Estimated by a model fitted to DFT

α-quartz SiO2, Y on Si's site next to interstitial K; estimated HSE06; binding energy (positive if they attract) (between neutral defects): 6.97 eV
diamond-cubic Ge, N at a site normally held by Ge immediately neighbouring a single F interstitial; ML-HSE06; binding energy (positive if they attract) (N_Ge(+1) + F_i(-1) → N_Ge–F_i(0)): 1.13 eV
4H-SiC (P63mc), Ga at a Si site next to a Li atom at an interstitial site; surrogate HSE06; binding energy (positive if they attract) (Ga_Si(-1) + Li_i(+1) → Ga_Si–Li_i(0)): 0.78 eV
monoclinic HfO2, W at a site normally held by Hf immediately neighbouring Ti occupying one Hf site; estimated HSE06; binding energy (positive if they attract) (Ti_Hf(0) + W_Hf(+1) → Ti_Hf–W_Hf(+1)): 0.1 eV